Estimates for ideal, clean interfaces

- rhombohedral InGaZnO4(11-20) with a rhombohedral La2GeI2(0001) overlayer: ML-r2SCAN+rVV10 work of separation 0.34 J m⁻²
- cubic ZnAl2O4(110) with a hexagonal Zr5Si3(10-10) overlayer: ML-r2SCAN+rVV10 (remark: this method failed a lab check: work of separation) work of separation 2.54 J m⁻²